compound  space group  system  theory  remark  result
Y3Fe8As3N5  P4/mmm  -  ML-r2SCAN  -  K$_0$ 127 GPa
Sr$_3$Cu$_2$Si$_3$Pd$_6$Au$_{12}$  Pm  (10-1) surface plane  ML-r2SCAN  -  E$_{vac}$ − E$_F$ 4.11 eV
rhombohedral perovskite LaCuO$_3$(11-20) on top of monoclinic CuNbO$_3$(110)  -  -  ML-r2SCAN+rVV10 with HSE06 band edges  this method failed a lab check  Schottky barrier to the conduction band 1.40 eV
TaNaN$_2$  R3  Na vacancy hopping, ion charge: 3, path: the easiest  ML-r2SCAN on a learned potential's paths  -  migration barrier 0.81 eV